compound & symmetry & theory & electron density of states mass [m_e] \\
\hline
H39C23BrN7 & P1 & ML-r2SCAN+rVV10 & 9 \\
HfAs(PSe4)3 & R3c & ML-r2SCAN meta-GGA & 2.6 \\
BaSnO2 & C2/m & ML-r2SCAN meta-GGA & 1.0 \\
Ba2Al2S5 & C2/c & ML-r2SCAN+rVV10 & 1.5 \\